Machine-learning estimates, not calculations

1. Cu(111)/VN(001): ML-predicted r2SCAN+rVV10 (remark: this method has passed no lab check, and failed one on pairs that react) ideal work of separation 1.83 J/m2